compound	symmetry	functional	remark	result
film of tetragonal BaO2(001) on orthorhombic Ca2SnO4(101)	-	ML-r²SCAN+rVV10 with HSE06 band edges	-	valence band offset ΔEv (positive if lower in Ca2SnO4) 0.74 eV
triclinic Ge4H4CoN2O10V4	P-1	ML-HSE06	-	predicted energy band gap 2.24 eV
tetragonal SrO2(001) with a cubic AlSb(110) overlayer	-	ML-r²SCAN+rVV10	this method failed a lab check	work of separation 1.29 J/m2
Mn5Si3-type Ti5Si3(10−10)–TiN(001) interface	-	ML-r²SCAN+rVV10	this method failed a lab check	work of separation 2.02 J/m2